{"formula": "Ce5H3N5O", "sg": "P-3m1", "xc": "ML-r2SCAN meta-GGA", "electron band mass [mₑ]": 20.9}
{"formula": "HoCu2Ge2", "sg": "I4/mmm", "xc": "ML-DFT (PBEsol)", "bulk resistivity at room temperature [μΩ-cm]": 12.5}
{"formula": "Cu2HgGeSeS3", "sg": "Cm", "case": "C on S's site, in the growth that favours it most", "xc": "ML-r²SCAN with HSE06 band edges", "remark": "further charges may be stable", "defect formation enthalpy with the Fermi energy at midgap [eV]": 3.66}
{"formula": "Sc6Ir5Cu", "sg": "Cmmm", "xc": "ML-r2SCAN meta-GGA", "elastic shear modulus [GPa]": 67}
{"formula": "Ca2TiSnSi2O10", "sg": "P-1", "case": "N dopant on an O site (N_O)", "xc": "ML-HSE06 hybrid DFT", "remark": "further charges may be stable", "acceptor ionization energy (0/-) [eV]": 2.16}
{"formula": "single-layer arsenene on a HfN(100) electrode", "xc": "ML-r²SCAN+rVV10", "energy per unit area to separate the interface into unrelaxed slabs [J m⁻²]": 1.71}
{"formula": "AlxGa1−xN (x = 0.625)/InN interface, (10−10) orientation, at the in-plane lattice constant of Al0.1875Ga0.8125N", "xc": "ML-HSE06 + SOC", "remark": "this method failed a lab check", "conduction band lineup (InN measured from Al0.625Ga0.375N) [eV]": -1.58}
{"formula": "GaAs1−xPx (x = 0.4375)/Hg0.0625Zn0.9375Se0.9375Te0.0625 interface, (110) orientation, at the in-plane lattice constant of GaAs", "xc": "ML-HSE06 + SOC", "remark": "this method failed a lab check", "conduction band lineup (Hg0.0625Zn0.9375Se0.9375Te0.0625 measured from GaAs0.5625P0.4375) [eV]": -0.17}
{"formula": "a-Sb20Se11As63Te6", "xc": "ML-r²SCAN+D3", "remark": "a learned potential made the glass", "estimated E_gap (excl. tail states) [eV]": 1.18}
{"formula": "InAs/Al0.25Ga0.75As0.5Sb0.5 interface, (110) orientation, at the in-plane lattice constant of Al0.9375Ga0.0625Sb", "xc": "ML-HSE06 + SOC", "remark": "this method failed a lab check", "valence band lineup (InAs measured from Al0.25Ga0.75As0.5Sb0.5) [eV]": -0.33}
{"formula": "V3Bi on top of a-HfO2, with 4.5 interfacial O atoms per nm²", "xc": "ML-r2SCAN meta-GGA", "remark": "a learned potential made the glass", "work per unit area to separate the interface without relaxation [J m⁻²]": 2.27}
{"formula": "GaPaS4", "sg": "I41/amd", "xc": "ML-HSE06 hybrid DFT", "estimated energy band gap [eV]": 1.78}
{"formula": "CaZnNiF6", "sg": "P42nm", "xc": "ML-r²SCAN+U", "effective mass of a hole (m*h) [mₑ]": 14.4}
{"formula": "RbPt2Se3", "sg": "R-3m", "case": "vacancy-mediated Se self-diffusion, ion charge: -2, path: the easiest", "xc": "ML-r²SCAN+rVV10 on a learned potential's paths", "Em [eV]": 1.22}
{"formula": "Mg3Ni3Pd4Ru2O18", "sg": "Cmmm", "xc": "ML-r²SCAN+U", "remark": "without LO-TO splitting", "highest-frequency Γ mode without LO–TO splitting [1/cm]": 701}
{"formula": "Mo-terminated rhombohedral MoB2-structured MoB2(0001) with a Sr(111) overlayer", "xc": "ML-r²SCAN+rVV10", "remark": "this method failed a lab check", "reversible work per unit area to separate the interface into two free surfaces [J m⁻²]": 2.11}
{"formula": "Tb3CuSiSe7", "sg": "P63", "case": "Co dopant on a Cu site (Co_Cu)", "xc": "ML-r²SCAN with HSE06 band edges", "remark": "further charges may be stable; 4f levels left out", "donor level (+/0) above Ev [eV]": 1.22}
{"formula": "SrSn4Sb2", "sg": "R-3m", "xc": "ML-r²SCAN+rVV10", "ωp [eV]": 3.31}
{"formula": "CaThGa2Co2H4", "sg": "Pmm2", "xc": "ML-r2SCAN meta-GGA", "elastic shear modulus [GPa]": 47.3}
{"formula": "ordered AgBr0.2Cl0.8", "sg": "C2/m", "xc": "ML-r2SCAN meta-GGA", "effective mass of a hole (m*h) [mₑ]": 0.92}
{"formula": "Mg2MnF6", "sg": "P42212", "xc": "ML-r²SCAN+U and HSE06", "static dielectric constant": 5.68}
{"formula": "Fe2Co2Ge", "sg": "R3m", "case": "neutral Ge vacancy (V_Ge), Ge-rich growth conditions", "xc": "ML-r2SCAN meta-GGA", "formation enthalpy [eV]": 1.87}
{"formula": "Mg3RuI8", "sg": "P63mc", "case": "Li dopant on a Mg site (Li_Mg)", "xc": "an ML model of the study of a defect (r²SCAN+rVV10, against HSE06's band edges)", "remark": "further charges may be stable", "mid-gap defect formation energy in the most favourable chemical-potential limit [eV]": -0.49}
{"formula": "sodium yttrium chloride", "sg": "P21/c", "xc": "ML-r²SCAN+rVV10", "estimated energy band gap [eV]": 5.71}